Properties predicted by machine learning for possibly hypothetical materials

Q: What does ML-r2SCAN shifted to the HSE06 gap give for tetragonal Ba2(BO3)Br (P4_2/m)?
A: The refractive index at 589 nm is 1.78.

Q: What does ML-HSE06 give for a (001)-oriented orthorhombic barium erbium sulfide BaEr2S4 surface (Pnma) (from the bulk band edges) (remark: 4f levels left out)?
A: The electron affinity is 3.52 eV.

Task: estimate the ML-HSE06+SOC result for InP0.8125Sb0.1875/ZnSe0.375Te0.625, coherently strained to (001)-oriented ZnTe.
Answer: predicted second layer's gap 1.65 eV

Task: estimate the ML-r²SCAN result for rhombohedral magnesium manganese aluminum silicide Mg2Mn10Al15Si7 (R3m).
Answer: hydrostatic bulk modulus 100 GPa

Q: What does ML-r²SCAN give for tetragonal lithium rhodium germanide Li3Rh4Ge (P4/mmm)?
A: The interband ε2 (5 eV) is 5.77.

Task: estimate the ML-r2SCAN+rVV10 result for SrCaHgP2 (Cmc21).
Answer: predicted least direct gap 0.88 eV

Task: estimate the ML-r²SCAN result for hexagonal U3Al8VIr5Rh3 (P-62m).
Answer: largest spin moment within a sphere 2.04 μB

Q: What does ML-r2SCAN+U give for orthorhombic Sc2CrSbO8 (Cmmm)?
A: The Debye temperature is 667 K.